## YCaCo2Br8 in P-1
ML-r²SCAN+U+rVV10 results
energy distance to the next-lowest conduction band with the same spin orientation: 0.5 eV